Estimates, from a fitted model

For each compound: ML-estimated volume per atom [Å^3]; ML-estimated highest phonon frequency [cm⁻¹]; ML-estimated fusion temperature [K]
Nd₃Al₂Ni₆ 17.0 314 1300
K2TaSbF12 16.1 696 592
InBiSCl₄ 27 346 671
ZrAu₂ 18.3 175 1910
tetragonal PtCa₂HC₃ [P4/mbm] 14.9 2842 1395
Cd₆Si₃Pt₂S₁₆ 22 553 1236
Cs₃SiTe₃ 44 359 930
Si₂Tl₂S₅ 26 631 864
RhC9NOF5 13.7 2298 598
Pb₃Bi(WO₃)₂O₂Cl 16.9 876 1187
LiCo3Si7 12.8 478 1428
ScH₄F₃O₂ 10.2 2757 561
Nb₆K₂VCl₁₈ 23 423 911
KLi₂I₃O₉ 15.1 825 712
Sr0.99Ba0.01SeO4 14.5 912 1302
SmAgSeS 24 261 1434
KCu(OH)₃·3H₂O 9.2 3494 589
CaNiAs₂O₇ 12.3 949 1477
Rb₄BiNb₃Se₇ 29 290 1258
cubic Rb₂LiMgF₆ [Fm3̄m] 13.9 466 926
orthorhombic CrHg₄H₁₂Cl₈ [Pccn] 17.7 1984 389
KFeGeS₄ 25 440 1007
CuH₈C₄NClO 9.9 3366 432
Ce₂Ga 28 169 1183
BaCd2Sb2O8 13.6 782 1658
NbMo6Se8 20 331 1479
rhombohedral Bi₁.₉₅In₀.₀₅S₃ [R3̄m] 25 290 1047
elpasolite K₂NaFeF₆ 14.4 532 1077
TmPt₂Ge₂ 17.9 254 1653
NaZn₃H₃Se₂O₁₁ 11.2 1942 860
AgH6O3Te3I 16.8 2377 554
FCl [P21/c] 20 640 178